ML-r2SCAN meta-GGA predicts that NaCa2ReN4 (Pmn2_1) has an average LTC at 300 K excluding isotope scattering, from r2SCAN Boltzmann transport calculations of 6 W/m·K.
ML-r2SCAN+rVV10 with HSE06 band edges predicts that monolayer α-In2Se3 (octahedral In down) on IrTe2 (remark: this method failed a lab check) has a ΦBn of -0.2 eV.
ML-r2SCAN meta-GGA predicts that Zr2SnO2 (I4/mmm) has a shear modulus of 50 GPa.
ML-r2SCAN meta-GGA gives BaAg2Sn (R-3m) an E_f of -0.4 eV/atom.
ML-r2SCAN+rVV10 gives the Ti3C2Cl2/ML HfS2 junction an unrelaxed separation energy per unit area of 0.2 J m⁻².
ML-r2SCAN meta-GGA gives Ca5N6 (P6_3/mcm) an αV/3 at 300 K of 14 ppm/K.
ML-r2SCAN meta-GGA gives Sc7Al3Si6Mo3 (R-3m) a shear modulus of 84 GPa.
ML-r2SCAN+rVV10 gives AgZnCl3 (C2/c) a predicted band-gap energy of 2.9 eV.
ML-r2SCAN meta-GGA predicts that a (01-11)-oriented surface of Ru4C (P-3m1) has a vacuum work function of 4.9 eV.
ML-r2SCAN meta-GGA predicts that CaCdCu(SO4)F4 (Amm2) has an E_f of -2.3 eV/atom.
ML-r2SCAN+rVV10 with HSE06 band edges gives Sb(0001) on YF3(111) (β-YF3 type) a ΦBn of 4.5 eV.
ML-r2SCAN meta-GGA predicts that ZrV2P (Cmcm) has an incompressibility of 177 GPa.